Surrogate-model predictions

ML-predicted r²SCAN+rVV10 predicts that Ta2C(10-10)/WC(10-10) has a work of separation of 5.92 J/m².

ML-predicted r²SCAN+rVV10 gives Mo-terminated cubic perovskite-type SrMoO3(001) covered by Y(0001) (remark: this method has passed no lab check, and failed one on pairs that react) a work of separation of 2.85 J/m².

ML-predicted r²SCAN+rVV10 predicts that tetragonal MoO2(100)/trigonal SiO2(10-11) (remark: this method failed a lab check: work of separation) has a work of separation of 2.09 J/m².

ML-predicted r²SCAN+rVV10 predicts that hexagonal NbN(10-10)/MnO2(100) (remark: this method failed a lab check: work of separation) has a work of separation of 1.61 J/m².

ML-predicted r²SCAN+rVV10 predicts that Cu2SnTe3(010)/SrSiO3(100) (remark: this method failed a lab check: work of separation) has a work of separation of 0.52 J/m².

ML-predicted r²SCAN+rVV10 predicts that HfS2(0001)/BaHfN2(001) has a work of separation of 0.74 J/m².

ML-predicted r²SCAN+rVV10 predicts that HfN(100)/YH2(111) has a work of separation of 1.73 J/m².

ML-predicted r²SCAN+rVV10 gives rock salt-type KBr(110) covered by Al(111) (remark: this method failed a lab check: a work of adhesion's change between two substrates) a work of separation of 0.32 J/m².

ML-predicted r²SCAN+rVV10 gives WSi2(001)/Ge(100) (remark: this method failed a lab check: work of separation) a work of separation of 2.1 J/m².

ML-predicted r²SCAN+rVV10 predicts that Cmcm Nb2B3(111) on Fm-3m Mg2Si(111) (remark: this method failed a lab check: work of separation) has a work of separation of 1.98 J/m².

ML-predicted r²SCAN+rVV10 predicts that GaS(0001)/rhombohedral Al2O3(0001) has a work of separation of 0.37 J/m².

ML-predicted r²SCAN+rVV10 predicts that Pa(110)/Fe2B(001) has a work of separation of 5.13 J/m².